Estimated by a model fitted to DFT

Calculations on Cd on Hf's site next to W on Hf's site in monoclinic HfO2 with ML-HSE06 yield an energy lowering upon pairing, Cd_Hf(-1) + W_Hf(+2) → Cd_Hf–W_Hf(+1) of 0.78 eV.

Calculations on one Cl atom in an interstitial position and O at an interstitial site on neighbouring sites in silicon with ML-predicted HSE06 yield a binding energy at E_F = mid-gap of 0.72 eV.

With surrogate HSE06, we obtain for a nearest-neighbor pair of Ge at a Zn site and Cl at an O site in wurtzite ZnO a binding energy of the neutral pair of 0.05 eV.

Calculations on As substituting for Ga adjacent to substitutional Mg on the Ga site in wurtzite GaN with estimated HSE06 yield a complex binding energy for total charge +1 of 1.03 eV.

With surrogate HSE06, we obtain for the S-on-N substitution immediately neighbouring C at a site normally held by Al in wurtzite AlN a binding energy for C_Al(-2) + S_N(+1) → C_Al–S_N(-1) of 3.08 eV.

With ML-HSE06, we obtain for aluminum in place of one carbon atom next to beryllium in place of one silicon atom in 4H-SiC a binding energy (positive if they attract) (Fermi level at mid-gap) of 1.52 eV.

Calculations on the 1NN complex of the C_Ga substitutional defect with Li at an interstitial site in β-Ga2O3 with estimated HSE06 yield a complex binding energy with E_F at mid-gap of 0.38 eV.

With ML-predicted HSE06, we obtain for Hf on the Si sublattice in the first coordination shell of substitutional B on the Si site in alpha-quartz SiO2 a binding energy (positive if they attract) (B_Si(0) + Hf_Si(0) → B_Si–Hf_Si(0)) of 0.52 eV.